A machine-learned model estimated all of the following values to approximate the stated functional; they are not calculations or measurements. Some random noise has been added.

According to ML-predicted r2SCAN+rVV10, the work of adhesion (energy per area to part the interface into relaxed surfaces, leaving the impurity where the energy is lower) for the Mo(110)/ZrN(110) (rock salt structure) boundary decorated with C impurities at 2.3e14 cm⁻² (remark: this method has passed no lab check, and failed one on pairs that react) equals 3.6 J/m2.
The predicted relaxed work of separation for an overlayer of In(101) on TaSi2(11-21) (C40 structure) with 4.3 atoms of Ti per square nanometre at the buried interface (remark: this method has passed no lab check, and failed one on pairs that react), using ML-predicted r2SCAN+rVV10, is about 2.3 J/m².
With exchange and correlation described by ML-predicted r2SCAN+rVV10, the relaxed work of separation (cost per unit area of detaching the film, with the impurity on the more favourable face) for the Sn(100)/Al-ended 211 MAX-type V2AlC(0001) stack with a sheet density of 1.0e15 Mg atoms per cm² between the layers (remark: this method has passed no lab check, and failed one on pairs that react) is about 1.7 J/m².
The table lists the ML-predicted r2SCAN work of separation for a film of Ti(0001) on Bi2O3(-101) (bismite structure) with 9.9 atoms/nm² of C at the interface (remark: not checked against measurements) as 4.2 J/m².
We report the ML-predicted r2SCAN+rVV10 relaxed separation work (lower of the values for leaving the impurity on the film or on the substrate) for the Nb(110)/Ti-ended 211 MAX-type Ti2AlN(0001) stack with 3.9 atoms/nm² of Cl between the layers (remark: this method has passed no lab check, and failed one on pairs that react) as 2.24 J/m2.
Checked the ML-predicted r2SCAN relaxed separation work (lower of the values for leaving the impurity on the film or on the substrate) for Bi(0001) on anti-anatase-type Mo2N(100) with 8.2 atoms/nm² of O where the two meet (remark: not checked against measurements) and got 0.04 J/m2.
With the ML-predicted r2SCAN+rVV10 functional, the relaxed work of separation (cost per unit area of detaching the film, with the impurity on the more favourable face) for the Sn(100)/FeSi-type CoSi(110) junction incorporating 8.6 Mg atoms per square nanometre (remark: this method has passed no lab check, and failed one on pairs that react) works out to about 1.55 J/m².
For the Ba(110)-on-VC(110) (rock salt structure) interface carrying 1.3e15 Zr atoms per square centimetre (remark: this method has passed no lab check, and failed one on pairs that react), ML-predicted r2SCAN+rVV10 gives the impurity-modified work of separation as 1.7 J/m2.
For Rh(111)/Al2O3(0001) (corundum structure) with B at a coverage of 0.38 ML between film and substrate (remark: this method failed a lab check: a work of adhesion's change between two substrates), the relaxed work of separation expected from ML-predicted r2SCAN+rVV10 is 2.87 J/m².
